Within ML-DFT (r2SCAN), La2IrGe3Al4 in #115 is found to have a C13 of 64 GPa. Within ML-DFT (r2SCAN), intermetallic Ba2NiGa7 in #99 is found to have an imaginary part of the dielectric constant due to interband transitions at 1.25 eV of 24.4. Within ML-r²SCAN+rVV10, Al2TiS4 (aluminum titanium sulfide) in #156 is found to have a crystal binding energy relative to isolated atoms of 4.83 eV per atom. melt-quenched amorphous In0.67Ti0.33O1.665 was studied in ML-r²SCAN with HSE06's shift (remark: a learned potential made the glass; this method failed a lab check), where its index of refraction at 633 nm equals 2.177. Pb6MoO6(BO3)2 in #63 was studied in ML-r²SCAN+rVV10, where its c-axis electron effective mass equals 0.87 m0. Within ML-DFT (r2SCAN), K2SrBe2F8 (potassium strontium beryllium fluoride) in #166 is found to have an effective mass of electrons in the (001) plane of 0.57 m0. intermetallic CaFeNiGa2 in #119 was studied in ML-DFT (r2SCAN), where its θ_Debye equals 316 K. Within ML-DFT (r2SCAN), Na2GeIr2S6 in #12 is found to have a DOS effective mass md* of the conduction band of 2.7 m0.